Surrogate-model predictions

cubic TiTc(110)/tetragonal RuO2(110) junction | ML-predicted r²SCAN+rVV10 | work of separation 4.49 J/m²
CuAl2-structured Ta2Si(112)–Fe(110) interface | ML-predicted r²SCAN+rVV10 (remark: this method has passed no lab check, and failed one on pairs that react) | work of separation 4.38 J/m²
tetragonal Zr9S2(101)/monoclinic MoO2(10-1) junction | ML-predicted r²SCAN+rVV10 | work of separation 3.57 J/m²
trigonal TiSe2(0001)/hexagonal MoP(0001) junction | ML-predicted r²SCAN+rVV10 | work of separation 2.35 J/m²